Surrogate-model predictions

Q: What does surrogate r2SCAN+rVV10 give for the bcc Li(100)/orthorhombic SrCaSn(100) interface (remark: this method failed a lab check: work of separation)?
A: The work of separation is 0.9 J/m².

Task: estimate the surrogate r2SCAN+rVV10 result for Fm-3m Ir2P(111) on P63/m Nb3Se4(10-10).
Answer: work of separation 2 J/m²

Task: estimate the surrogate r2SCAN+rVV10 result for the kagome CoSn(10-10)/hexagonal Y5Ge3(10-10) interface.
Answer: work of separation 2.6 J/m²

Task: estimate the surrogate r2SCAN+rVV10 result for the half-Heusler LiZnN(110)/orthorhombic GeAsSe(001) interface.
Answer: work of separation 0.5 J/m²